Surrogate-model predictions

surrogate r2SCAN+rVV10 gives monoclinic PbTi3O7(001) with a tetragonal CuAl2(211) overlayer (remark: this method failed a lab check: work of separation) an ideal work of separation of 1.34 J/m^2. surrogate r2SCAN+rVV10 gives chalcopyrite CuAlTe2(103) with an α-Ti3SiC2(0001) overlayer (remark: this method failed a lab check: work of separation) an ideal work of separation of 2.83 J/m^2. surrogate r2SCAN+rVV10 gives CaWO4(001) with a CuZn(110) overlayer (remark: this method failed a lab check: a work of adhesion's change between two substrates) an ideal work of separation of 0.44 J/m^2. surrogate r2SCAN+rVV10 predicts that cubic ZnSe2(110) with a fcc Cu(100) overlayer (remark: this method failed a lab check: work of separation) has an ideal work of separation of 1.91 J/m^2. surrogate r2SCAN+rVV10 gives F-43m BAs(110) on Fm-3m KF(100) an ideal work of separation of 0.28 J/m^2. surrogate r2SCAN+rVV10 predicts that tetragonal HgCdTe2(001) [zincblende (100)] with a hexagonal CrSi2(10-10) overlayer has an ideal work of separation of 1.38 J/m^2. surrogate r2SCAN+rVV10 gives cubic Laves phase NdPt2(100) with a fcc Pt(100) overlayer an ideal work of separation of 4.28 J/m^2. surrogate r2SCAN+rVV10 gives P-3m1 HfTe2(0001) on Cmc21 Cs2S3(110) (remark: this method failed a lab check: work of separation) an ideal work of separation of 0.26 J/m^2.